Neural-network predictions for real and hypothetical materials (not simulated directly):

At the ML-r2SCAN level, SiO$_2$ with a crystalline TaWC$_2$ metal gate (remark: a learned potential made the glass; this method failed a lab check) shows a Φ$_m$,eff of 4.1 eV. According to ML-r2SCAN, ZrHf$_3$Ca$_{22}$N$_{20}$ (P1) has a CBM effective mass of 0.5 m_0. At the ML-r2SCAN with hybrid band edges level, Ti$_{0.5}$Ta$_{0.5}$O$_{1.37}$N$_{0.59}$ in contact with GaN (remark: a learned potential made the glass; this method failed a lab check) shows a conduction-band edge of Ti$_{0.5}$Ta$_{0.5}$O$_{1.37}$N$_{0.59}$ above that of GaN of 0.3 eV. According to ML-GW (G0W0@r2SCAN), Dion–Jacobson layered perovskite Nb$_2$LaCsO$_7$ has an estimated band gap E$_g$ of 3.6 eV.